- interface of Sn0.09375Si0.90625 with Si0.875Ge0.0625Sn0.0625 (substrate: Si0.6875Ge0.3125(001)): ML-HSE06 + SOC (remark: this method failed a lab check) ΔEc (Si0.875Ge0.0625Sn0.0625 relative to Si0.90625Sn0.09375) 0.0 eV
- Cu2O4Si [P4/nmm]: ML-r2SCAN+U hole effective mass mp* 4 mₑ
- Fm-3m Ag(110) on C2/m Zn2V2O7(021): ML-r2SCAN+rVV10 with HSE06 band edges (remark: this method failed a lab check) Schottky barrier height for electrons 0.3 eV
- Br8CaKTb2Zn [P-1]: ML-r2SCAN+rVV10 hole effective mass mp* 6 mₑ
- interface of Al0.6875In0.3125As with In0.25Al0.625Ga0.125As (substrate: GaAs(001)): ML-HSE06 + SOC (remark: this method failed a lab check) ΔEv (In0.3125Al0.6875As relative to In0.25Al0.625Ga0.125As) 0.0 eV
- CaMgO4Si(100) slab [Pnma]: ML-r2SCAN+U+rVV10 ionization energy 4.6 eV
- film of crystalline Ru3Al on Al2O3, interfacial oxygen 4.5 nm⁻²: ML-DFT (r2SCAN) (remark: a learned potential made the glass; this method failed a lab check) Φm,eff 5.0 eV
- As2Pt [Pa-3], interstitial hydrogen atom (H_i): ML-r2SCAN with HSE06 band edges (remark: further charges may be stable) ε(+/0) − Ev 0.6 eV
- Cl4Ga2Hg3S2(11-1) slab [C2/m]: ML-DFT (r2SCAN) ionization energy 6.7 eV
- LaNb2Al4 [I4/mmm], (110) surface: an ML model of the study of adsorption in HSE06 (starting from r2SCAN's structures) E_ads(H) from HSE06 -0.8 eV
- Ba7Sb2Te4 [P1]: ML-r2SCAN+rVV10 average lattice thermal conductivity κL at 300 K without isotope scattering (Boltzmann transport equation, r2SCAN) 1.2 W/m-K
- YRh2Al8 [Pbam]: ML-DFT (r2SCAN) Drude plasma frequency 3.2 eV